# Approximate values from a learned model for materials that may not exist

[ML-r²SCAN] Ba4Ce2RuBiO12 in C2/m, #12, interchange of one Ru atom and one Bi atom, charge: 0: defect formation energy E_form of a closely spaced antisite pair = 0.75 eV
[ML-r²SCAN] Pt3Au in Pm-3m, Au and Pt on each other's sites, charge: 0: defect formation energy E_form of a closely spaced antisite pair = 0.22 eV
[ML-r²SCAN] RbY3Zr2O9 (rubidium yttrium zirconium oxide) in P2_1/m, #11, interchange of one Zr atom and one Rb atom, charge: 0: defect formation energy E_form of a closely spaced antisite pair = 3.49 eV
[ML-r²SCAN] ordered Cs0.75Na0.25Si2 in P-3m1, #164, interchange of one Si atom and one Cs atom, charge: 0: defect formation energy E_form of a closely spaced antisite pair = 3.36 eV